# Neural-network predictions for real and hypothetical materials (not calculations)

Formula & Space group & Theory & Static dielectric constant \\
\hline
rhombohedral Ba1 Li4 P2 & R-3m & ML-r2SCAN & 17 \\
trigonal H12 Ir1 Li1 Mg2 Na1 Rh1 & P3 & ML-r2SCAN & 11 \\